These calculated values have been blurred a little, so none is exact

approximate HSE06 gives Al on the Ga sublattice and C on the O sublattice side by side in beta-Ga2O3 (C2/m) an association energy for Al_Ga(0) + C_O(-1) → Al_Ga–C_O(-1) of -0.83 eV.